Estimated by a model fitted to DFT

surrogate r2SCAN+rVV10 predicts that YCu5 (10-10) [P6/mmm] with a ZrSi2 (021) [Cmcm] overlayer has a work of separation of 2.72 J/m².

surrogate r2SCAN+rVV10 gives Fm-3m TiC(100) on P3121 IrGe4(10-11) a work of separation of 2.18 J/m².

surrogate r2SCAN+rVV10 predicts that Na (110) [Im-3m] with an IrSi (011) [Pnma] overlayer has a work of separation of 1.61 J/m².

surrogate r2SCAN+rVV10 predicts that GdGaO3 (100) [Pnma] with an AlP (110) [F-43m] overlayer has a work of separation of 2.1 J/m².

surrogate r2SCAN+rVV10 predicts that Fm-3m YH2(110) on Pm-3m TbMg(110) has a work of separation of 1.81 J/m².

surrogate r2SCAN+rVV10 gives R-3c Zr3O(10-11) on P6/mmm LaGa2(10-11) a work of separation of 2.17 J/m².

surrogate r2SCAN+rVV10 gives MoS2 (0001) [P6_3/mmc] with a HfO2 (111) [Fm-3m] overlayer a work of separation of 0.38 J/m².

surrogate r2SCAN+rVV10 predicts that Ga (001) [Cmce] with a PtSe2 (0001) [P-3m1] overlayer has a work of separation of 0.6 J/m².